Machine-learning estimates, not calculations

At the surrogate r²SCAN+rVV10 level, rhombohedral As (0001) deposited on β′-NbRu (111) shows a work of separation of 2.52 J m-2.
At the surrogate r²SCAN+rVV10 level, cubic LuMg (100) deposited on orthorhombic Ca2SiO4 (100) (remark: this method failed a lab check: work of separation) shows a work of separation of 1.11 J m-2.
At the surrogate r²SCAN+rVV10 level, cubic HfO2 (111) deposited on orthorhombic CuSbS2 (001) shows a work of separation of 0.52 J m-2.
At the surrogate r²SCAN+rVV10 level, cubic YZn (110) deposited on bcc V (100) shows a work of separation of 3.1 J m-2.
At the surrogate r²SCAN+rVV10 level, orthorhombic AuSn4 (001) deposited on rutile IrO2 (100) shows a work of separation of 2 J m-2.
According to surrogate r²SCAN+rVV10, TaN (11-20) [P-62m] deposited on CsCl-type TbZn (111) has a work of separation of 2.99 J m-2.
At the surrogate r²SCAN+rVV10 level, cubic InAs (100) deposited on tetragonal CuInSe2 (110) shows a work of separation of 0.71 J m-2.
According to surrogate r²SCAN+rVV10, orthorhombic YSi (001) deposited on tetragonal Bi2O2Se (112) (remark: this method failed a lab check: work of separation) has a work of separation of 2.02 J m-2.
According to surrogate r²SCAN+rVV10, Pnma Pd3B(010) on Ibam V6Si5(010) has a work of separation of 3.7 J m-2.
According to surrogate r²SCAN+rVV10, CuAu (101) on top of ilmenite-structured MgTiO3 (10−14) (remark: this method failed a lab check: a work of adhesion's change between two substrates) has a work of separation of 0.78 J m-2.
At the surrogate r²SCAN+rVV10 level, cubic Ir (110) deposited on monoclinic SrAl4O7 (001) (remark: this method failed a lab check: work of separation) shows a work of separation of 2.21 J m-2.
According to surrogate r²SCAN+rVV10, CuAu (101) on top of VSi-terminated A15-structured V3Si (001) (remark: this method has passed no lab check, and failed one on pairs that react) has a work of separation of 3.37 J m-2.